Estimated by a model fitted to DFT

crystal	method	remark	result
cubic Cu3Au (111) with a CsCl-type PrCd (111) overlayer	ML-estimated r2SCAN+rVV10	-	ideal work of separation (W_sep) 2.38 J m⁻²
tetragonal Hf3Te2 (001) with a hexagonal Ta4AlC3 (0001) overlayer	ML-estimated r2SCAN+rVV10	-	ideal work of separation (W_sep) 1.64 J m⁻²
orthorhombic VB (010) with an orthorhombic Hf3AlN (021) overlayer	ML-estimated r2SCAN+rVV10	-	ideal work of separation (W_sep) 4.87 J m⁻²
Au (001)/rutile-type TiO2 (101) interface	ML-estimated r2SCAN+rVV10	this method failed a lab check: a work of adhesion's change between two substrates	separation work 0.68 J m⁻²
fcc Th (100) with a tetragonal InBi (001) overlayer	ML-estimated r2SCAN+rVV10	-	ideal work of separation (W_sep) 1.59 J m⁻²
trigonal Nd2O2Se (01-11) with a β′-TaRu (101) overlayer	ML-estimated r2SCAN+rVV10	this method failed a lab check: work of separation	ideal work of separation (W_sep) 1.75 J m⁻²
tetragonal RbAgO (110) with a rhombohedral Cs2O (0001) overlayer	ML-estimated r2SCAN+rVV10	-	ideal work of separation (W_sep) 0.22 J m⁻²
Fm-3m Ag(100) on Fm-3m PbSe(111)	ML-estimated r2SCAN+rVV10	this method failed a lab check: work of separation	ideal work of separation (W_sep) 0.63 J m⁻²
AgMg (110)/NbN (001) interface	ML-estimated r2SCAN+rVV10	this method has passed no lab check, and failed one on pairs that react	separation work 1.43 J m⁻²
Fm-3m Yb(100) on Cmcm ZrSi2(001)	ML-estimated r2SCAN+rVV10	-	ideal work of separation (W_sep) 2.2 J m⁻²
kesterite Cu2ZnGeTe4 (001) with a cubic NiAl (110) overlayer	ML-estimated r2SCAN+rVV10	this method failed a lab check: work of separation	ideal work of separation (W_sep) 1.51 J m⁻²
orthorhombic AuSn4 (010) with a tetragonal BaNb7O9 (001) overlayer	ML-estimated r2SCAN+rVV10	-	ideal work of separation (W_sep) 0.77 J m⁻²
Fm-3m Th(100) on P4/nmm BaHCl(001)	ML-estimated r2SCAN+rVV10	this method failed a lab check: work of separation	ideal work of separation (W_sep) 0.46 J m⁻²
monoclinic NbTe2 (10-1) with a hexagonal Be (10-11) overlayer	ML-estimated r2SCAN+rVV10	-	ideal work of separation (W_sep) 0.8 J m⁻²
Os (0001)/Ta2O5 (111) interface	ML-estimated r2SCAN+rVV10	this method failed a lab check: a work of adhesion's change between two substrates	separation work 1.53 J m⁻²
hexagonal LaCu2 (0001) with an orthorhombic TiSi (001) overlayer	ML-estimated r2SCAN+rVV10	-	ideal work of separation (W_sep) 2.91 J m⁻²
hexagonal Ti2InN (0001) with a trigonal Ag2F (01-11) overlayer	ML-estimated r2SCAN+rVV10	-	ideal work of separation (W_sep) 4.02 J m⁻²
Fm-3m Co2MnGa(110) on Fm-3m Ir(110)	ML-estimated r2SCAN+rVV10	-	ideal work of separation (W_sep) 5.33 J m⁻²
R-3m B6P(10-11) on Fm-3m BaF2(110)	ML-estimated r2SCAN+rVV10	-	ideal work of separation (W_sep) 0.49 J m⁻²
tetragonal CuAu (110) with a cubic TiC (100) overlayer	ML-estimated r2SCAN+rVV10	-	ideal work of separation (W_sep) 2.19 J m⁻²
GaSe (0001) [P63/mmc] with a monoclinic TaS3 (10-1) overlayer	ML-estimated r2SCAN+rVV10	this method failed a lab check: work of separation	ideal work of separation (W_sep) 0.21 J m⁻²
monoclinic Ti8Se3 (001) with a fcc Cu (100) overlayer	ML-estimated r2SCAN+rVV10	-	ideal work of separation (W_sep) 2.97 J m⁻²
C2/m Ta2Te3(20-1) on Fm-3m NaH(100)	ML-estimated r2SCAN+rVV10	this method failed a lab check: work of separation	ideal work of separation (W_sep) 0.27 J m⁻²
hexagonal C (0001) with a tetragonal Ta2B (101) overlayer	ML-estimated r2SCAN+rVV10	-	ideal work of separation (W_sep) 1.29 J m⁻²
rhombohedral GeTe (11-20) with a hexagonal Pm (0001) overlayer	ML-estimated r2SCAN+rVV10	this method failed a lab check: work of separation	ideal work of separation (W_sep) 2.15 J m⁻²
Ga (010)/HfSiO4 (101) interface	ML-estimated r2SCAN+rVV10	this method failed a lab check: a work of adhesion's change between two substrates	separation work 1.09 J m⁻²
rhombohedral NaYS2 (10-14) with a B2 HoRh (110) overlayer	ML-estimated r2SCAN+rVV10	this method failed a lab check: work of separation	ideal work of separation (W_sep) 1.04 J m⁻²
trigonal Ho2O2Se (01-11) with an orthorhombic Ca2Si (001) overlayer	ML-estimated r2SCAN+rVV10	-	ideal work of separation (W_sep) 1.07 J m⁻²
tetragonal ScPO4 (110) with a monoclinic MoO2 (100) overlayer	ML-estimated r2SCAN+rVV10	this method failed a lab check: work of separation	ideal work of separation (W_sep) 1.3 J m⁻²
tetragonal Sr3Ti2O7 (001) with a tetragonal BaTiO3 (100) overlayer	ML-estimated r2SCAN+rVV10	-	ideal work of separation (W_sep) 2.91 J m⁻²
fcc Al (100) with a rock-salt HoAs (100) overlayer	ML-estimated r2SCAN+rVV10	-	ideal work of separation (W_sep) 1.28 J m⁻²
fluorite-type HgF2 (100) with a trigonal Nd2O2S (0001) overlayer	ML-estimated r2SCAN+rVV10	-	ideal work of separation (W_sep) 1.4 J m⁻²